The following values are all machine-learning estimates of the named functional's results, rather than calculations or measurements. Some random noise has been added.

The binding energy for neutral defects (positive means attraction) for Sb on Ge's site next to Ta on Ge's site in zinc-blende SiGe (F-43m, an ordered alloy), according to ML-DFT-HSE06, is 0.6 eV.
Using ML-DFT-r2SCAN, we find that the interfacial segregation energy (energy at the preferred interface site, taking the semiconductor interior as zero) for Sb occupying one Si site at the interface of Zr₂Si on SiGe(001) (remark: an idealized interface) is -1.87 eV.
According to ML-DFT-HSE06, the pairing energy for neutral defects (positive means attraction) for a Be-for-B substitution paired with a Te-for-As substitution in cubic BAs (F4̄3m) equals about 2.49 eV.
The energy of segregation (dopant at the optimal interface site minus dopant in the semiconductor) that ML-DFT-r2SCAN assigns to a single Cr interstitial at the plane of contact between ScPt and SiGe(001) (remark: an idealized interface) is -2.0 eV.
System: Li on the Si site complexed with N on the Si site (LiSi–NSi) in zinc-blende GeSi (alloy with ordered site occupancy); functional: ML-DFT-HSE06; association energy (energy released on pairing) for neutral defects: about 1.39 eV.
The ML-DFT-r2SCAN data give the segregation energy (minimum dopant energy over interface sites minus its energy within the semiconductor) for the Ta_i defect in the interfacial region of GdSi (FeB type)/Si(110) (remark: an idealized interface) as about -3.0 eV.
We report the ML-DFT-r2SCAN segregation energy (dopant energy at the best interface site minus that inside the semiconductor) for the S interstitial at the interface between ScNiSi (relaxed from COD 1523283) and Si(111) (remark: an idealized interface) as about -1.2 eV.
System: the Sb_Hf-S_i complex in ordered Hf0.5Zr0.5O2 (Pc, monoclinic, alloy in an ordered configuration); functional: ML-DFT-HSE06; pair binding energy (energy released on pairing) for neutral defects: 3.8 eV.
